# Properties predicted by machine learning for materials that may not exist

Within ML-r²SCAN, quasi-harmonic to first order, La7Ta2Cr3N9 [I4mm] is found to have a r2SCAN-calculated average linear thermal expansivity at room temperature of 7.6 10⁻⁶/K.

Within ML-r²SCAN+rVV10, quasi-harmonic to first order, zinc-blende AlSb is found to have a r2SCAN-calculated average linear thermal expansivity at room temperature of 4.4 10⁻⁶/K.

AcRhRuO6 [P312] was studied in ML-r²SCAN, quasi-harmonic to first order, where its r2SCAN-calculated average linear thermal expansivity at room temperature equals 4.7 10⁻⁶/K.

ordered ZnGa2Si0.6Ge0.4N4 [P-1] was studied in ML-r²SCAN+rVV10, quasi-harmonic to first order, where its r2SCAN-calculated average linear thermal expansivity at room temperature equals 3.9 10⁻⁶/K.

V4SiC2 [Cmcm] was studied in ML-r²SCAN, quasi-harmonic to first order, where its r2SCAN-calculated average linear thermal expansivity at room temperature equals 6.6 10⁻⁶/K.

Within ML-r²SCAN, quasi-harmonic to first order, YNb2As [Cmcm] is found to have a r2SCAN-calculated average linear thermal expansivity at room temperature of 7.9 10⁻⁶/K.

Y2Hf2InBS2O8 [P-1] was studied in ML-r²SCAN, quasi-harmonic to first order, where its r2SCAN-calculated average linear thermal expansivity at room temperature equals 6.6 10⁻⁶/K.

SrCa2O3 [P-3m1] was studied in ML-r²SCAN, quasi-harmonic to first order, where its r2SCAN-calculated average linear thermal expansivity at room temperature equals 12.2 10⁻⁶/K.